InGe3N3 [P21/m, no. 11] by ML-DFT (r2SCAN) -> interband contribution to ε_2 at 0.75 eV 4.9
La3Rh2Sn4 [P21, no. 4] by ML-DFT (r2SCAN) -> interband contribution to ε_2 at 0.75 eV 36
SrRhAs [I41md, no. 109] by ML-DFT (r2SCAN) -> interband contribution to ε_2 at 0.75 eV 32
Ca3Co2Pt [P4/mmm, no. 123] by ML-DFT (r2SCAN) -> interband contribution to ε_2 at 0.75 eV 35
Zr6AuSb2 [P-62m, no. 189] by ML-DFT (r2SCAN) -> interband contribution to ε_2 at 0.75 eV 33
Sc3AuC [I4/mcm, no. 140] by ML-DFT (r2SCAN) -> interband contribution to ε_2 at 0.75 eV 22
YAl2Ni4Ir [I4/mmm, no. 139] by ML-DFT (r2SCAN) -> interband contribution to ε_2 at 0.75 eV 44
Al14RuSb [P4/mmm, no. 123] by ML-DFT (r2SCAN) -> interband contribution to ε_2 at 0.75 eV 101
Y4O3Sc [Pmm2, no. 25] by ML-DFT (r2SCAN) -> interband contribution to ε_2 at 0.75 eV 26
YScAs2 [R-3m, no. 166] by ML-r²SCAN+rVV10 -> interband contribution to ε_2 at 0.75 eV 1.4
Y4MgAg [I4/mmm, no. 139] by ML-DFT (r2SCAN) -> interband contribution to ε_2 at 0.75 eV 40
Y3Ru8B6 [Fmmm] by ML-DFT (r2SCAN) -> interband contribution to ε_2 at 0.75 eV 61
Pd2CuZn3 [P4/mmm, no. 123] by ML-DFT (r2SCAN) -> interband contribution to ε_2 at 0.75 eV 40
YTiPt6 [P4/mmm] by ML-DFT (r2SCAN) -> interband contribution to ε_2 at 0.75 eV 18
Ti3Co9B6Pb [Fmmm] by ML-DFT (r2SCAN) -> interband contribution to ε_2 at 0.75 eV 40
AuRu2Sn3 [Cmcm, no. 63] by ML-DFT (r2SCAN) -> interband contribution to ε_2 at 0.75 eV 32